Values estimated by a neural network for known or invented materials

Formula, Symmetry, Case, Theory, Depth ΔE of the deepest defect level from the closer of Ec and Ev [eV]
AlNbO4, C2/c, cobalt in an interstitial position (Co_i), "ML-r²SCAN, against HSE06's band edges", 2.23
YPaGe3O8, I41/a, Rh on Pa's site, "ML-r²SCAN, against HSE06's band edges", 1.31
Rb2MgSbI, P4/nmm, hydrogen in an interstitial position (H_i), "ML-r²SCAN, against HSE06's band edges", 0.74
ZnTiO3, R-3, Si on Zn's site, "ML-r²SCAN, against HSE06's band edges", 0.97
SnS2, P63mc, titanium substitutional on tin (TiSn), "ML-r²SCAN+rVV10, against HSE06's band edges", 0.54
NaLi3B4C4, P-3m1, interstitial Cl, "ML-r²SCAN, against HSE06's band edges", 0.51
BaLa2Ir2H12Te, C2/m, calcium substitutional on lanthanum (CaLa), "ML-r²SCAN, against HSE06's band edges", 0.55
SiO2, Ibam, Fe on Si's site, "ML-r²SCAN, against HSE06's band edges", 3.00
BiZnO(PO4), P21/c, Li on Zn's site, "ML-r²SCAN, against HSE06's band edges", 1.05
ScNbO4, P2/c, zirconium substitutional on niobium (ZrNb), "ML-r²SCAN, against HSE06's band edges", 1.00
MgAl2Te4, I-4, gallium substitutional on aluminum (GaAl), "ML-r²SCAN+rVV10, against HSE06's band edges", 0.52
CuInSnSe4, I-4, ruthenium in an interstitial position (Ru_i), "ML-r²SCAN, against HSE06's band edges", 0.451
CuTi6O13, P-1, P on O's site, "ML-r²SCAN, against HSE06's band edges", 1.18
Sb3AsS6, Pmc21, phosphorus substitutional on sulfur (PS), "ML-r²SCAN+rVV10, against HSE06's band edges", 0.66
BaAu2SiSe4, I222, hydrogen in an interstitial position (H_i), "ML-r²SCAN+rVV10, against HSE06's band edges", 0.398
ordered Mg0.2Cd0.8Te, I-4m2, sodium substitutional on cadmium (NaCd), "ML-r²SCAN+rVV10, against HSE06's band edges", 0.285
Cu2WS4, I-42m, hydrogen in an interstitial position (H_i), "ML-r²SCAN+rVV10, against HSE06's band edges", 0.98
Bi3Ga5O12, Ia-3d, aluminum in an interstitial position (Al_i), "ML-r²SCAN, against HSE06's band edges", 1.51
Cu2MgSnSeS3, Cm, nitrogen in an interstitial position (N_i), "ML-r²SCAN, against HSE06's band edges", 0.54
TiS3, P21/m, zinc in an interstitial position (Zn_i), "ML-r²SCAN+rVV10, against HSE06's band edges", 0.352
Hf2O2SeS, P21, N on O's site, "ML-r²SCAN, against HSE06's band edges", 0.53
Ca3Al3SbSi2O14, P321, potassium in an interstitial position (K_i), "ML-r²SCAN, against HSE06's band edges", 1.16
Zn3FeZr4AsO11, P21, lithium in an interstitial position (Li_i), "ML-r²SCAN, against HSE06's band edges", 0.57
BeGaSiInN4, I-4, scandium in an interstitial position (Sc_i), "ML-r²SCAN, against HSE06's band edges", 0.98
AgI, P63mc, tellurium substitutional on iodine (TeI), "ML-r²SCAN+rVV10, against HSE06's band edges", 0.83
YGa3N4, Cm, palladium substitutional on gallium (PdGa), "ML-r²SCAN, against HSE06's band edges", 1.09
GaTeBr, P21/c, cobalt substitutional on gallium (CoGa), "ML-r²SCAN+rVV10, against HSE06's band edges", 0.91
Mg2Cd2TeS3, Pmn21, Li on Mg's site, "ML-r²SCAN+rVV10, against HSE06's band edges", 0.70
Zn2Be3Te5, C2, interstitial H, "ML-r²SCAN, against HSE06's band edges", 0.73
SrAl4Sb4Te, R3m, hydrogen in an interstitial position (H_i), "ML-r²SCAN+rVV10, against HSE06's band edges", 0.430
RuSiO4, P3121, gallium substitutional on silicon (GaSi), "ML-r²SCAN, against HSE06's band edges", 0.83
Na3Mg2SbO6, C2/m, sodium monovacancy (VNa), "ML-r²SCAN, against HSE06's band edges", 1.53